K2Si6Ru2Se [P4_2/mnm, No. 136] | ML-r2SCAN | electrical resistivity at 300 K 60 μΩ cm
Y2PtGa10 [I4/mmm, No. 139] | ML-r2SCAN | electrical resistivity at 300 K 33.4 μΩ cm
CoGa2Al6 [P-62m] | ML-r2SCAN | electrical resistivity at 300 K 18.3 μΩ cm
Ti6Ni17Ge7 [I4mm, No. 107] | ML-PBEsol | electrical resistivity at 300 K 100 μΩ cm